Sr3Ga3Ge2SbO14 (P321), interstitial Y
functional: an ML model of the study of a defect (r2SCAN, against HSE06's band edges)
remark: further charges may be stable
defect formation energy E$_{f}$ (E$_{F}$ at midgap, most favorable chemical potentials): 2.4 eV

osmium monosilicide (OsSi) (Cc, no. 9), oxygen interstitial
functional: an ML model of the study of a defect (r2SCAN, against HSE06's band edges)
remark: further charges may be stable
defect formation energy E$_{f}$ (E$_{F}$ at midgap, most favorable chemical potentials): 3.8 eV

Sn$_{7}$Zr(BO$_{3}$)$_{6}$ (R-3, no. 148), boron vacancy, growth conditions giving the lowest defect formation energy
functional: ML-r2SCAN with HSE06 band edges
remark: further charges may be stable
formation energy for E$_{F}$ in the middle of the band gap: 2.8 eV

Sr$_{3}$SbN (P6$_{3}$/mmc, no. 194), carbon substitutional on antimony, growth conditions giving the lowest defect formation energy
functional: ML-r2SCAN+rVV10 with HSE06 band edges
remark: further charges may be stable
formation energy for E$_{F}$ in the middle of the band gap: 3.6 eV

tantalum(III) fluoride (TaF$_{3}$) (C2/m, no. 12), oxygen substitutional on fluorine, growth conditions giving the lowest defect formation energy
functional: ML-r2SCAN with HSE06 band edges
remark: further charges may be stable
formation energy for E$_{F}$ in the middle of the band gap: 0.3 eV

NaSmSe2 (R-3m), Zr on Sm's site, in the growth that favours it most
functional: ML-r2SCAN+rVV10 with HSE06 band edges
remark: further charges may be stable
formation energy for E$_{F}$ in the middle of the band gap: -0.4 eV

CsLaS$_{2}$ (P-1, no. 2), cesium vacancy, growth conditions giving the lowest defect formation energy
functional: ML-r2SCAN+rVV10 with HSE06 band edges
remark: further charges may be stable
formation energy for E$_{F}$ in the middle of the band gap: 0.3 eV

Ba$_{4}$Sn$_{3}$O$_{10}$ (I4/mmm, no. 139), tin on the barium site, growth conditions giving the lowest defect formation energy
functional: ML-r2SCAN with HSE06 band edges
remark: further charges may be stable
formation energy for E$_{F}$ in the middle of the band gap: 0.9 eV

gittinsite (CaZrSi$_{2}$O$_{7}$), silver substitutional on calcium, growth conditions giving the lowest defect formation energy
functional: ML-r2SCAN with HSE06 band edges
remark: further charges may be stable
formation energy for E$_{F}$ in the middle of the band gap: 0.4 eV

CsInSe2 (C2/c), Cl on Se's site
functional: an ML model of the study of a defect (r2SCAN+rVV10, against HSE06's band edges)
remark: further charges may be stable
defect formation energy E$_{f}$ (E$_{F}$ at midgap, most favorable chemical potentials): 0.7 eV

Ti2OsPtSb2 (I-42d), Mn on Ti's site, in the growth that favours it most
functional: ML-r2SCAN with HSE06 band edges
remark: further charges may be stable
formation energy for E$_{F}$ in the middle of the band gap: 0.6 eV

Mg2HgZn2S5 (I-4m2), Mg on Hg's site, in the growth that favours it most
functional: ML-r2SCAN with HSE06 band edges
remark: further charges may be stable
formation energy for E$_{F}$ in the middle of the band gap: -0.1 eV

Cd$_{3}$BeS$_{4}$ (I-42m, no. 121), promethium substitutional on cadmium
functional: an ML model of the study of a defect (r2SCAN, against HSE06's band edges)
remark: further charges may be stable
defect formation energy E$_{f}$ (E$_{F}$ at midgap, most favorable chemical potentials): 0.7 eV

Zn3AuAsSe6 (R3), Ga on As's site, in the growth that favours it most
functional: ML-r2SCAN with HSE06 band edges
remark: further charges may be stable
formation energy for E$_{F}$ in the middle of the band gap: 0.6 eV

zinc diarsenide (ZnAs$_{2}$) (P4$_{3}$2$_{1}$2, no. 96), phosphorus substitutional on arsenic, growth conditions giving the lowest defect formation energy
functional: ML-r2SCAN with HSE06 band edges
remark: further charges may be stable
formation energy for E$_{F}$ in the middle of the band gap: 0.1 eV

praseodymium oxide bromide (PrOBr) (P4/nmm, no. 129), calcium substitutional on praseodymium, growth conditions giving the lowest defect formation energy
functional: ML-r2SCAN+rVV10 with HSE06 band edges
remark: further charges may be stable
formation energy for E$_{F}$ in the middle of the band gap: -0.1 eV

tungsten(IV) oxide (WO$_{2}$) (P-6m2, no. 187), nitrogen substitutional on oxygen
functional: an ML model of the study of a defect (r2SCAN, against HSE06's band edges)
remark: further charges may be stable
defect formation energy E$_{f}$ (E$_{F}$ at midgap, most favorable chemical potentials): 0.7 eV

Cs$_{4}$SiTe$_{4}$ (P-43n, no. 218), nitrogen substitutional on tellurium
functional: an ML model of the study of a defect (r2SCAN+rVV10, against HSE06's band edges)
remark: further charges may be stable
defect formation energy E$_{f}$ (E$_{F}$ at midgap, most favorable chemical potentials): 3.6 eV

Pr$_{2}$Mn$_{3}$Sb$_{4}$S$_{12}$ (P-1, no. 2), molybdenum substitutional on manganese, growth conditions giving the lowest defect formation energy
functional: ML-r2SCAN with HSE06 band edges
remark: further charges may be stable
formation energy for E$_{F}$ in the middle of the band gap: 1.4 eV

Ba2La2O5 (Cmce), interstitial K
functional: an ML model of the study of a defect (r2SCAN, against HSE06's band edges, with one trapped carrier's self-interaction removed)
remark: further charges may be stable
defect formation energy E$_{f}$ (E$_{F}$ at midgap, most favorable chemical potentials): 2.3 eV

ScTiRh2SbTe (P-4m2), interstitial H
functional: an ML model of the study of a defect (r2SCAN, against HSE06's band edges)
remark: further charges may be stable
defect formation energy E$_{f}$ (E$_{F}$ at midgap, most favorable chemical potentials): 1.7 eV

lanthanum orthotantalate (LaTaO$_{4}$) (P2$_{1}$/c, no. 14), hydrogen interstitial, growth conditions giving the lowest defect formation energy
functional: ML-r2SCAN with HSE06 band edges
remark: further charges may be stable
formation energy for E$_{F}$ in the middle of the band gap: 0.1 eV

CaMg3SiN4 (I41/a), Si on Mg's site, in the growth that favours it most
functional: ML-r2SCAN with HSE06 band edges
remark: further charges may be stable
formation energy for E$_{F}$ in the middle of the band gap: 0.2 eV

BeCd$_{2}$Se$_{3}$ (Cc, no. 9), beryllium on the cadmium site, growth conditions giving the lowest defect formation energy
functional: ML-r2SCAN+rVV10 with HSE06 band edges
remark: further charges may be stable
formation energy for E$_{F}$ in the middle of the band gap: 0.2 eV

Ca$_{4}$Sb$_{2}$O (I4/mmm, no. 139), iron substitutional on calcium, growth conditions giving the lowest defect formation energy
functional: ML-r2SCAN+rVV10 with HSE06 band edges
remark: further charges may be stable
formation energy for E$_{F}$ in the middle of the band gap: 1.4 eV

TiTaSbO$_{6}$ (C2, no. 5), neodymium substitutional on titanium, growth conditions giving the lowest defect formation energy
functional: ML-r2SCAN with HSE06 band edges
remark: further charges may be stable
formation energy for E$_{F}$ in the middle of the band gap: 1.9 eV

Zn$_{4}$(P$_{2}$Se$_{6}$)$_{3}$ (C2/m, no. 12), oxygen substitutional on selenium, growth conditions giving the lowest defect formation energy
functional: ML-r2SCAN+rVV10 with HSE06 band edges
remark: further charges may be stable
formation energy for E$_{F}$ in the middle of the band gap: 0.5 eV

ZnAlAsS (R3m), Si on Al's site, in the growth that favours it most
functional: ML-r2SCAN with HSE06 band edges
remark: further charges may be stable
formation energy for E$_{F}$ in the middle of the band gap: 0.4 eV

AsS$_{2}$ (P2$_{1}$, no. 4), germanium interstitial, growth conditions giving the lowest defect formation energy
functional: ML-r2SCAN+rVV10 with HSE06 band edges
remark: further charges may be stable
formation energy for E$_{F}$ in the middle of the band gap: 1.8 eV

bismuth(III) telluride (Bi$_{2}$Te$_{3}$) (R-3m, no. 166), interstitial bismuth, growth conditions giving the lowest defect formation energy
functional: ML-r2SCAN+rVV10 with HSE06 band edges
remark: further charges may be stable
formation energy for E$_{F}$ in the middle of the band gap: 1.1 eV

indium(II) selenide (InSe) (R3m, no. 160), copper substitutional on selenium, growth conditions giving the lowest defect formation energy
functional: ML-r2SCAN+rVV10 with HSE06 band edges
remark: further charges may be stable
formation energy for E$_{F}$ in the middle of the band gap: 1.7 eV

Ga2GeO5 (Cmcm), N on O's site, in the growth that favours it most
functional: ML-r2SCAN with HSE06 band edges
remark: further charges may be stable
formation energy for E$_{F}$ in the middle of the band gap: 2.4 eV